Approximate values from a learned model.

Q: What does ML-DFT-r2SCAN give for La2O9Ti3 (space group P-1) (remark: without LO-TO splitting)?
A: The highest Γ-point phonon frequency is 827 1/cm.

Task: estimate the ML-DFT-r2SCAN result for O36PdSi2Sr18Ti6 (space group Fmmm) (remark: without LO-TO splitting).
Answer: highest Γ-point phonon frequency 905 1/cm